| Formula | Symmetry | System | Method | Remark | Result |
|---|---|---|---|---|---|
| Mo$_8$ZnO$_{10}$ | Cc, no. 9 | - | ML-DFT-HSE06 | - | estimated bandgap energy 0.98 eV |
| Y2CuPtIn4 | Amm2 | - | ML-DFT-r2SCAN | - | ΔE$_f$ -0.68 eV per atom |
| CuAu(001) (P4/mmm)/rhenium(0001) (P6$_3$/mmc) | - | - | ML-r2SCAN+rVV10 | this method failed a lab check | ideal work of separation 4.19 J/m^2 |
| CsSnTe$_4$AuSe | P$\bar{1}$, no. 2 | - | ML-r2SCAN+rVV10 | - | modulus of elasticity in shear 7.6 GPa |
| amorphous Al–Zr–Ta–O (14.5 at.% Al, 12 at.% Zr, 7.9 at.% Ta and 65.6 at.% O) | - | - | ML-DFT-r2SCAN | a learned potential made the glass | static relative permittivity ε$_r$ 16.1 |
| Bi$_3$Nb electrode on a-HfO$_2$ | - | - | ML-DFT-r2SCAN | a learned potential made the glass | unrelaxed work of separation 0.24 J/m^2 |
| ZrSc$_3$C$_4$ | Cmmm, no. 65 | - | ML-DFT-r2SCAN | without LO-TO splitting | maximum zone-center phonon frequency (no LO-TO splitting) 836 cm^-1 |
| Ga$_5$Y$_3$S$_{12}$ | Ia$\bar{3}$d, no. 230 | gallium–yttrium anti-site defect pair, charge: 0 | ML-DFT-r2SCAN | - | energy required to interchange two atoms on nearby lattice sites 2.36 eV |
| Na$_2$FrBS$_3$ | Pmmn, no. 59 | - | ML-DFT-HSE06 | - | estimated bandgap energy 3.53 eV |
| potassium tantalate/K$_{0.5}$Na$_{0.5}$Ta$_{0.75}$Nb$_{0.25}$O$_3$ heterojunction on a (001) PbSnO$_3$ substrate | - | - | an ML model of a dielectric-dependent hybrid + SOC | this method failed a lab check | valence band offset E$_v$(first layer) − E$_v$(second layer) -0.06 eV |
| CuGaWO5 | C2/c | - | ML-r2SCAN+U | - | estimated bandgap energy 1.04 eV |
| amorphous Hf–Si–O (20 at.% Hf, 13.3 at.% Si and 66.7 at.% O) | - | - | ML-r2SCAN+rVV10 | a learned potential made the glass | modulus of elasticity 105 GPa |
| CoWO3(SeO4) | Cm, No. 8 | T = 300 K | ML-DFT-r2SCAN | - | lattice thermal conductivity κ$_{pure}$ of isotopically pure material 2.08 W/(m·K) |
| tungsten(110) in contact with germanium dioxide (110) (rutile type) | - | - | ML-r2SCAN+rVV10 | this method failed a lab check | ideal work of separation 2.04 J/m^2 |
| amorphous Al73Si14Fe13 oxide | - | - | ML-r2SCAN+rVV10 | a learned potential made the glass | modulus of elasticity 136 GPa |
| amorphous Ge25Ga11Se64 | - | - | ML-DFT-HSE06 | a learned potential made the glass | estimated bandgap without tail states 2.17 eV |